{"formula": "rhombohedral lead perrhenate (PbRe2O8)", "sg": "R32", "xc": "ML-HSE06", "estimated VBM–CBM gap [eV]": 4.80}
{"formula": "monoclinic LiZr4S8", "sg": "C2/m", "xc": "ML-r²SCAN+rVV10", "modulus of rigidity (G) [GPa]": 27.6}